Surrogate-model predictions

When interstitial Li next to interstitial N in wurtzite AlN in P63mc is calculated with ML-HSE06, the binding energy of the complex for Li_i (q = +1) + N_i (q = 0) ⇌ (Li_i–N_i) (q = +1) (energy released on pairing) is 0.54 eV.